Estimated by a model fitted to DFT

Crystal & Method & Work of separation [J/m²] \\
\hline
NaI(110)/Li2ZrF6(10-10) & surrogate r2SCAN+rVV10 & 0.2 \\